crystal; space group; functional; intensity of the strongest infrared line [km/mol]
CaV4O7; Pmn2_1; ML-r2SCAN; 1733
La2NiCoO6; P2_1/c; ML-r²SCAN+U and HSE06; 1087
Sr3GaN3; Cmce; ML-r²SCAN+rVV10 and r²SCAN; 1183
CsCu2NbPo4; Ama2; ML-r²SCAN+rVV10 and r²SCAN; 75
Sr2MnAs2; Ibam; ML-r²SCAN+rVV10 and PBEsol+U; 292
Mg2Si3H11Rh; P6_3mc; ML-r2SCAN; 1509
CsCrP2S7; C2; ML-r²SCAN+rVV10 and r²SCAN; 933
Mg3WO6; P2_1/c; ML-r2SCAN; 1116
CePtBO5; P3_1; ML-r²SCAN+U and HSE06; 1819
FeTi3TaO10; Imma; ML-r²SCAN+U and HSE06; 5436
BaSr(O2)2; P-1; ML-r2SCAN; 361
Mn6Ni2Hg6Se3F22; C2; ML-PBEsol+U; 1171